Values estimated by a neural network:

Calculations on Zr–Pd–Ti–N glass (46 at.% Zr, 17 at.% Pd, 10 at.% Ti and 27 at.% N) with ML-r²SCAN (remark: a learned potential made the glass) yield a density of 7.12 g/cm³.